crystal; functional; remark; result
In0.8125Ga0.1875As0.6875Sb0.3125/GaSb on InP(001); ML-HSE06 + spin-orbit coupling; this method failed a lab check; VBO (In0.8125Ga0.1875As0.6875Sb0.3125 relative to GaSb) -0.34 eV
AlAs0.25P0.4375Sb0.3125/Al0.9375Ga0.0625As on In0.5625Al0.4375P(001); ML-HSE06 + spin-orbit coupling; this method failed a lab check; VBO (AlAs0.25P0.4375Sb0.3125 relative to Al0.9375Ga0.0625As) 0.36 eV
InAs/Al0.9375In0.0625As heterostructure grown on GaSb(001); ML-HSE06 + spin-orbit coupling; this method failed a lab check; VBO (InAs relative to In0.0625Al0.9375As) 0.15 eV
In0.25Al0.75N/In0.0625Ga0.9375N on AlN(0001); ML-HSE06 + spin-orbit coupling; this method failed a lab check; VBO (In0.25Al0.75N relative to In0.0625Ga0.9375N) -0.27 eV
Ga0.25In0.75As/Al0.9375Ga0.0625As0.25P0.75 heterostructure grown on Al0.6875Ga0.3125As(001); ML-HSE06 + spin-orbit coupling; this method failed a lab check; VBO (In0.75Ga0.25As relative to Al0.9375Ga0.0625As0.25P0.75) 0.99 eV
Ga0.625Al0.375As/Al0.25In0.75P heterostructure grown on AlP0.75Sb0.25(001); ML-HSE06 + spin-orbit coupling; this method failed a lab check; VBO (Al0.375Ga0.625As relative to In0.75Al0.25P) 0.31 eV
Zn0.75Mg0.25Se/Si0.3125Ge0.6875 on Ge(001); ML-HSE06 + spin-orbit coupling; this method failed a lab check; VBO (Zn0.75Mg0.25Se relative to Si0.3125Ge0.6875) -1.49 eV
Al0.3125Ga0.6875P/GaAs on GaP(001); ML-HSE06 + spin-orbit coupling; this method failed a lab check; VBO (Al0.3125Ga0.6875P relative to GaAs) -0.91 eV
Si0.09375Ge0.90625/In0.3125Ga0.6875P on GaAs(110); ML-HSE06 + spin-orbit coupling; this method failed a lab check; VBO (Si0.09375Ge0.90625 relative to In0.3125Ga0.6875P) 0.93 eV
AlSb/Al0.75In0.25As heterostructure grown on In0.625Al0.375As(001); ML-HSE06 + spin-orbit coupling; this method failed a lab check; VBO (AlSb relative to In0.25Al0.75As) 0.71 eV
ZnTe/In0.8125Al0.1875As0.6875Sb0.3125 on InAs(001); ML-HSE06 + spin-orbit coupling; this method failed a lab check; VBO (ZnTe relative to In0.8125Al0.1875As0.6875Sb0.3125) -0.31 eV
GaSb0.8125As0.1875/In0.4375Al0.5625As0.25Sb0.75 heterostructure grown on InAs(001); ML-HSE06 + spin-orbit coupling; this method failed a lab check; VBO (GaAs0.1875Sb0.8125 relative to In0.4375Al0.5625As0.25Sb0.75) 0.23 eV
Al0.9375In0.0625As/CdSe0.375S0.625 heterostructure grown on GaAs(001); ML-HSE06 + spin-orbit coupling; this method failed a lab check; VBO (In0.0625Al0.9375As relative to CdS0.625Se0.375) 0.66 eV
In0.125Al0.625Ga0.25N/Zn0.625Mg0.375O heterostructure grown on ZnO(10−10); ML-HSE06 + spin-orbit coupling; this method failed a lab check; VBO (In0.125Al0.625Ga0.25N relative to Mg0.375Zn0.625O) 0.04 eV
In0.875Ga0.125As/In0.0625Al0.625Ga0.3125Sb on AlSb(001); ML-HSE06 + spin-orbit coupling; this method failed a lab check; VBO (In0.875Ga0.125As relative to In0.0625Al0.625Ga0.3125Sb) -0.23 eV
ZnTe/Al0.3125In0.6875As heterostructure grown on GaSb(110); ML-HSE06 + spin-orbit coupling; this method failed a lab check; VBO (ZnTe relative to In0.6875Al0.3125As) -0.05 eV
In0.5625Ga0.4375As0.125P0.875/In0.5Al0.125Ga0.375As heterostructure grown on GaAs(110); ML-HSE06 + spin-orbit coupling; this method failed a lab check; VBO (In0.5625Ga0.4375As0.125P0.875 relative to In0.5Al0.125Ga0.375As) -0.48 eV
In0.625Ga0.375As0.6875P0.3125/ZnSe0.875S0.125 heterostructure grown on GaAs(001); ML-HSE06 + spin-orbit coupling; this method failed a lab check; VBO (In0.625Ga0.375As0.6875P0.3125 relative to ZnS0.125Se0.875) 0.99 eV
Ga0.5625In0.4375As/Ge heterostructure grown on Ge(110); ML-HSE06 + spin-orbit coupling; this method failed a lab check; VBO (In0.4375Ga0.5625As relative to Ge) -0.35 eV
Hg0.0625Cd0.1875Mg0.75Se/InP0.4375As0.5625 heterostructure grown on InAs(001); ML-HSE06 + spin-orbit coupling; this method failed a lab check; VBO (Hg0.0625Cd0.1875Mg0.75Se relative to InAs0.5625P0.4375) -1.14 eV
GaSb0.5As0.5/AlSb0.5625As0.4375 heterostructure grown on GaSb(001); ML-HSE06 + spin-orbit coupling; this method failed a lab check; VBO (GaAs0.5Sb0.5 relative to AlAs0.4375Sb0.5625) 0.47 eV
GaAs/In0.1875Al0.0625Ga0.75As0.5P0.5 heterostructure grown on GaAs(001); ML-HSE06 + spin-orbit coupling; this method failed a lab check; VBO (GaAs relative to In0.1875Al0.0625Ga0.75As0.5P0.5) 0.23 eV
GaP/Ga0.75In0.25P heterostructure grown on InP(001); ML-HSE06 + spin-orbit coupling; this method failed a lab check; VBO (GaP relative to In0.25Ga0.75P) 0.10 eV
In0.5Ga0.5As0.9375Sb0.0625/ZnTe0.9375Se0.0625 heterostructure grown on InP(001); ML-HSE06 + spin-orbit coupling; this method failed a lab check; VBO (In0.5Ga0.5As0.9375Sb0.0625 relative to ZnSe0.0625Te0.9375) 0.04 eV
In0.0625Al0.4375Ga0.5N/Al0.9375In0.0625N heterostructure grown on GaN(0001); ML-HSE06 + spin-orbit coupling; this method failed a lab check; VBO (In0.0625Al0.4375Ga0.5N relative to In0.0625Al0.9375N) 0.29 eV
GaSb0.125As0.875/AlP0.25As0.75 heterostructure grown on GaAs(001); ML-HSE06 + spin-orbit coupling; this method failed a lab check; VBO (GaAs0.875Sb0.125 relative to AlAs0.75P0.25) 0.90 eV
AlP0.125As0.875/In0.125Al0.875P0.8125Sb0.1875 heterostructure grown on GaAs(001); ML-HSE06 + spin-orbit coupling; this method failed a lab check; VBO (AlAs0.875P0.125 relative to In0.125Al0.875P0.8125Sb0.1875) -0.19 eV
Zn0.75Mg0.25O/GaN heterostructure grown on Cd0.25Zn0.75O(0001); ML-HSE06 + spin-orbit coupling; this method failed a lab check; VBO (Mg0.25Zn0.75O relative to GaN) -0.25 eV
CdS0.9375Te0.0625/AlSb on InP0.5625Sb0.4375(110); ML-HSE06 + spin-orbit coupling; this method failed a lab check; VBO (CdS0.9375Te0.0625 relative to AlSb) -1.29 eV
In0.6875Ga0.3125As0.8125P0.1875/In0.375Ga0.625As0.875Sb0.125 heterostructure grown on InP(001); ML-HSE06 + spin-orbit coupling; this method failed a lab check; VBO (In0.6875Ga0.3125As0.8125P0.1875 relative to In0.375Ga0.625As0.875Sb0.125) -0.20 eV
Al0.625Ga0.375As0.25P0.75/Ga0.1875Al0.8125As heterostructure grown on GaAs(001); ML-HSE06 + spin-orbit coupling; this method failed a lab check; VBO (Al0.625Ga0.375As0.25P0.75 relative to Al0.8125Ga0.1875As) -0.12 eV
In0.5625Ga0.4375As0.0625Sb0.9375/Ga0.9375Al0.0625Sb heterostructure grown on InAs(110); ML-HSE06 + spin-orbit coupling; this method failed a lab check; VBO (In0.5625Ga0.4375As0.0625Sb0.9375 relative to Al0.0625Ga0.9375Sb) 0.20 eV